Estimates, from a fitted model

For each compound: ML-estimated lattice constant a [nm]; ML-estimated formation enthalpy [eV/atom]; ML-estimated Debye temperature Θ_D [K]; ML-estimated thermal conductivity [W/(m K)]; ML-estimated average volume per atom [Å³]
Tb2MnSr6 (Fm-3m, #225) | 0.955 0.03 142 1.45 42.8
TeLiHg2 (Fm-3m, #225) | 0.6287 -0.42 123 2.94 23.9
GdCaPO (P4/nmm) | 0.4095 -2.56 359 3.05 19.65
Na2Li5Sb4 (R-3m, #166) | 0.4480 -0.56 232 2.96 22.8
Ca12F29O20Ta9 (I4/m, #87) | 0.694 -3.67 373 2.12 13.26
Sc2P7Ru12 (P-6, #174) | 0.803 -0.74 406 8.8 13.76
CsCuF3 (Pm-3m, #221) | 0.5727 -2.39 250 1.50 16.25
Ca6Co16B7 (Fm-3m) | 0.651 -0.24 425 10.3 12.66
ZrCuPd2 (F-43m, #216) | 0.4724 -0.64 297 38.0 15.41
Nb3Sn2Te5 (I-43m, #217) | 0.693 -0.52 210 2.01 25.7
Ba3Al3Sb5 (R-3c, #167) | 1.196 -0.81 200 1.58 34.0
Fe0.88V0.12N0.83O0.15 (Fm-3m, #225) | 0.650 -0.45 508 7.3 10.34